Surrogate-model predictions

polar orthorhombic HfO2 [Pca21], nearest-neighbour configuration of As on the Hf sublattice and Mg occupying one Hf site by ML-predicted HSE06 (remark: shallow levels aren't counted) -> transition level above valence band (+1/-1) 1.25 eV
θ-Al2O3, single Ge atom replacing Al next to a single Te atom replacing O by surrogate HSE06 (remark: shallow levels aren't counted) -> transition level above valence band (+3/+2) 0.82 eV
MgO [Fm-3m], Hf at a Mg site paired with a F atom at an interstitial site by estimated HSE06 (remark: shallow levels aren't counted) -> transition level above valence band (+2/+1) 0.2 eV
HfZrO4 [Pc], iron at a hafnium site paired with germanium in place of one zirconium atom, an ordered alloy by ML-HSE06 (remark: shallow levels aren't counted) -> transition level above valence band (-2/-4) 4.44 eV
monoclinic ZrO2, nearest-neighbor pair of a Co atom at an interstitial site and Si on the Zr site by ML-HSE06 (remark: shallow levels aren't counted) -> position of the +1/0 level above the VBM 3.88 eV
fluorite CeO2, Be on Ce's site next to Si on Ce's site by surrogate HSE06 (remark: shallow levels aren't counted) -> transition level above valence band (+2/+1) 0.73 eV
bulk 2H-MoS2, 1NN complex of a single Li atom replacing Mo with substitutional F on the S site by estimated HSE06 (remark: shallow levels aren't counted) -> transition level above valence band (-1/-2) 0.68 eV